crystal; symmetry; system; functional; ionization potential [eV]
Bi₄Nb₂O₁₁; P-1; (01-1) face; ML-DFT-r2SCAN; 6.13
W3I7; P21/c; (100) surface; ML-DFT-r2SCAN; 6.13
Ba₃NbP₃O; Pnma; (021) face; ML-r2SCAN+rVV10; 3.37
TlP₃S₅; P2₁/c; (111) face; ML-r2SCAN+rVV10; 6.02
Ca₅N₂Se₂; C2/m; (001) face; ML-DFT-r2SCAN; 3.06
AlNbO3; P21; (001) surface; ML-DFT-r2SCAN; 5.36
Ge₂S₃; P2₁/c; (100) face; ML-DFT-r2SCAN; 6.30
LuCuO3; P63cm; (21-30) surface; ML-DFT-r2SCAN; 5.59
SiGeTe₁₄As₈; P-3m1; (0001) face; ML-DFT-r2SCAN; 4.92
Cs8KYZr3As8; C2; (010) surface; ML-DFT-r2SCAN; 2.00
NaLu2AgO4; P2/m; (101) surface; ML-r2SCAN+rVV10; 4.73
SrO; Fm-3m; (001) face; ML-DFT-r2SCAN; 3.76
Ca₂ZnSe₃; I-4m2; (116) face; ML-r2SCAN+rVV10; 5.26
Fr₂NpF₆; P-3m1; (01-13) face; ML-r2SCAN+rVV10; 4.53
Li₃PdSc₃O₈; R-3m; (10-17) face; ML-DFT-r2SCAN; 5.31
GeSe₂; P2₁/c; (001) face; ML-r2SCAN+rVV10; 6.10